| crystal | space group | system | theory | E_mig [eV] |
|---|---|---|---|---|
| ordered ZnZr0.75Ti0.25O3 | I4mm, no. 107 | vacancy-mediated Zn self-diffusion, ion charge: 2, path: the easiest | ML-r2SCAN on a learned potential's paths | 0.9 |